Estimated by a model fitted to DFT

HfSi(210)–La(001) interface by ML-estimated r2SCAN+rVV10 (remark: this method has passed no lab check, and failed one on pairs that react) -> work of separation 2.4 J/m²
Fm-3m Xe(110) on I-42d CuGaTe2(110) by ML-estimated r2SCAN+rVV10 -> work of separation 0.2 J/m²
film of tetragonal V<sub>3</sub>B<sub>2</sub>(201) on hexagonal CaIn<sub>2</sub>P<sub>2</sub>(10-10) by ML-estimated r2SCAN+rVV10 (remark: this method failed a lab check: work of separation) -> work of separation 1.7 J/m²
film of cubic Pd<sub>13</sub>Te<sub>3</sub>(111) on cubic Ag(111) by ML-estimated r2SCAN+rVV10 -> work of separation 2.4 J/m²
film of rhombohedral NaHF<sub>2</sub>(01-12) on trigonal SiO<sub>2</sub>(10-10) by ML-estimated r2SCAN+rVV10 -> work of separation 2.6 J/m²
film of tetragonal NbIr(101) on tetragonal Sn(101) by ML-estimated r2SCAN+rVV10 -> work of separation 3 J/m²
Al3Sc(111) on YAlO3(010) (orthorhombic perovskite structure) by ML-estimated r2SCAN+rVV10 (remark: this method failed a lab check: a work of adhesion's change between two substrates) -> work of separation 2.1 J/m²
film of cubic BaSnO<sub>3</sub>(100) on cubic CsBr(110) by ML-estimated r2SCAN+rVV10 -> work of separation 0.7 J/m²
film of rhombohedral MoB<sub>2</sub>(10-14) on cubic NaCl(100) by ML-estimated r2SCAN+rVV10 (remark: this method failed a lab check: work of separation) -> work of separation 0.6 J/m²
film of cubic LiTl(110) on InSe(0001) [P6<sub>3</sub>/mmc] by ML-estimated r2SCAN+rVV10 (remark: this method failed a lab check: work of separation) -> work of separation 0.5 J/m²
CoAl(110) on SiO2(101) (α-cristobalite structure) by ML-estimated r2SCAN+rVV10 (remark: this method failed a lab check: a work of adhesion's change between two substrates) -> work of separation 0.3 J/m²
film of orthorhombic SrRuO<sub>3</sub>(100) on tetragonal NbPd<sub>3</sub>(001) by ML-estimated r2SCAN+rVV10 -> work of separation 3.4 J/m²
film of tetragonal Bi<sub>2</sub>MgO<sub>6</sub>(100) on tetragonal LiOH(001) by ML-estimated r2SCAN+rVV10 -> work of separation 0.3 J/m²
MoO<sub>2</sub>(100)–Cu(001) interface by ML-estimated r2SCAN+rVV10 (remark: this method has passed no lab check, and failed one on pairs that react) -> work of separation 1.6 J/m²
film of cubic ErMg(100) on tetragonal Sr<sub>4</sub>As<sub>2</sub>O(001) by ML-estimated r2SCAN+rVV10 (remark: this method failed a lab check: work of separation) -> work of separation 1.1 J/m²
film of cubic HfB<sub>12</sub>(100) on cubic YZn(100) by ML-estimated r2SCAN+rVV10 -> work of separation 4.1 J/m²